- amorphous Ti40Ta25Mo21Te14 oxide: ML-r2SCAN (remark: a learned potential made the glass) dielectric constant κ (static) 22
- a-Ga0.56Zn0.36Hf0.08O1.36: ML-r2SCAN (remark: a learned potential made the glass) dielectric constant κ (static) 13